A fitted model's guesses.

* Sc₃MnGa₃(001) slab (C2/m, no. 12): ML-r²SCAN workfunction 3.78 eV
* Bi₂Ti₃O₉ (Ima2, no. 46): ML-HSE06 estimated band-gap energy 3.68 eV
* Si₂P₂Se₆ (Pc, no. 7), T = 300 K: ML-r2SCAN+rVV10 monoisotopic lattice thermal conductivity 1.76 W/(m K)
* Fr₂Be₄Si₂S₅ (Ibam, no. 72), T = 300 K: ML-r²SCAN monoisotopic lattice thermal conductivity 3.5 W/(m K)